Estimates, from a fitted model

For each compound: ML-estimated room-temperature thermal conductivity [W/(m K)]; ML-estimated shear modulus [GPa]; ML-estimated melting temperature [K]; ML-estimated formation energy [eV atom⁻¹]; ML-estimated highest Γ-point phonon frequency [meV]
Ag3NbS3.91Te0.09 | 0.88, 11.9, 1144, -0.52, 52
NdSbS2O | 1.76, 30.3, 1329, -1.83, 60
Ba4Ti3S10 | 0.423, 27.1, 1499, -1.94, 50
Ba0.1Pb1.9CBr2O3 | 0.65, 13.6, 911, -1.35, 180
Sr3Ga2P4 | 2.23, 31.5, 1547, -1.00, 43
Hf3Pt3Sb4 | 2.43, 57, 1858, -0.87, 27
CaCuSb2 | 16.5, 22.7, 1123, -0.57, 23
Pr2Ir2S7 | 3.29, 49.1, 1710, -1.35, 47
Na2Si3Ge3 | 4.40, 23.9, 839, -0.09, 53
Mg0.91Cd0.09Te | 3.05, 12.4, 1352, -1.02, 35
Mg2Ge0.7C0.3 | 4.35, 56, 1404, -0.27, 44
Gd6TeO12 | 2.28, 72, 2392, -3.37, 86
Cl5ErNa2 | 1.15, 10.4, 866, -2.37, 35
Ag2HgSnTe4 | 0.80, 13.5, 854, -0.15, 23
Gd3AlO6 | 3.06, 67, 2387, -3.74, 91
BaDy2Se4 | 1.34, 28.3, 1837, -2.21, 25
La2.93Fe5Pb0.07O12 | 3.78, 57, 1789, -2.53, 92
K3NaIr2O9 | 2.55, 23.6, 968, -1.25, 97
Ca2.5Sm1.5Bi3 | 1.30, 24.9, 1673, -1.03, 22
YSe2BiO | 1.50, 28.7, 1435, -1.75, 54
KFeSb | 4.02, 17.0, 1101, -0.27, 31
Dy6ScGaRu6O24 | 2.66, 75, 1896, -2.54, 91
K3NiI4NO3 | 0.84, 7.5, 735, -1.08, 140
NaHfH5 | 3.48, 32.6, 950, -0.35, 210
KMg3SbTe2Se3 | 0.82, 14.2, 1131, -1.00, 37
CsAg3O2 | 0.86, 8.4, 897, -0.52, 64
CoMnO2 | 6.5, 57, 1870, -1.67, 62
cubic Sc3Al5O12 (Ia-3d) | 11.0, 114, 2240, -3.64, 110
CaMgSiS4 | 1.93, 25.7, 1414, -1.57, 67
tetragonal Pd4Sb4Zr3 (I-42m) | 3.88, 40.3, 1479, -0.82, 27
Sr2Cl2O | 2.17, 20.4, 1439, -2.99, 44
Cd2Ge | 12.1, 25.9, 711, 0.01, 18